Ca2Y3Co3As5C (P-4m2, #115), (115) facet by ML-RPBE → energy of adsorption of CH3 (GGA-RPBE) 0.39 eV
Zr2As2Te (Pnma, #62), (001) facet by an ML model of the study of adsorption in HSE06 (starting from r²SCAN's structures) → ΔE_H* (HSE06) 0.19 eV